Machine-learning estimates, not calculations

The F-on-As substitution in the first coordination shell of a single Mg atom replacing Ga in cubic GaAs was studied in ML-predicted HSE06 (remark: shallow levels aren't counted), where its transition level above valence band (+1/0) equals 0.95 eV.
Within surrogate HSE06, a nearest-neighbor pair of sulfur substituting for oxygen and phosphorus on the tin site in rutile SnO2 (remark: shallow levels aren't counted) is found to have a E(+7/+5) − E_VBM of 0.35 eV.
Within ML-predicted HSE06, a vacancy of O next to interstitial Na in bixbyite Sc2O3 (remark: shallow levels aren't counted) is found to have a ε(+1/0) referenced to the valence band edge of 4.94 eV.
The F_N-Li_Si pair in orthorhombic Si2N2O was studied in ML-estimated HSE06 (remark: shallow levels aren't counted), where its thermodynamic charge transition level (+2/+1) from the valence band equals 0.07 eV.
The 1NN complex of one Fe atom in place of a host Hf atom with Ca substituting for Zr in Hf0.5Zr0.5O2 in hafnia's polar orthorhombic form, with Hf and Zr in alternate (001) planes was studied in ML-HSE06 (remark: shallow levels aren't counted), where its location of ε(-1/-3) above the valence band edge equals 1.57 eV.
In at an Al site paired with a Si_O substitution in alpha-Al2O3 was studied in ML-predicted HSE06 (remark: shallow levels aren't counted), where its +4/+2 level relative to the VBM equals 2.4 eV.
The nearest-neighbour configuration of the Ga vacancy and Li substituting for Ga in wurtzite GaN in P63mc was studied in ML-predicted HSE06 (remark: shallow levels aren't counted), where its ε(+1/0) above the valence band maximum equals 0.72 eV.
Within surrogate HSE06, an As_Si substitution next to substitutional fluorine on the oxygen sublattice in hafnon, HfSiO4 (remark: shallow levels aren't counted) is found to have a +2/0 charge-state transition energy above the VBM of 3.44 eV.
Within surrogate HSE06, a single Y atom replacing In and Ni substituting for In on neighbouring sites in zinc-blende InP (remark: shallow levels aren't counted) is found to have a +1/0 level relative to the VBM of 0.05 eV.
Substitutional Ga on the Zn site and substitutional Ba on the In site on neighbouring sites in crystalline InGaZnO4, with Ga and Zn ordered in rows was studied in ML-HSE06 (remark: shallow levels aren't counted), where its thermodynamic charge transition level (+1/0) from the valence band equals 0.48 eV.
Within ML-predicted HSE06, the Ga-on-Si substitution next to one Zn atom in place of a host C atom in 4H-SiC (remark: shallow levels aren't counted) is found to have a transition level above valence band (-2/-3) of 2.79 eV.
Within surrogate HSE06, Mg on Al's site next to Si on As's site in zinc-blende AlAs (remark: shallow levels aren't counted) is found to have a transition level for 0/-1 relative to the VBM of 0.12 eV.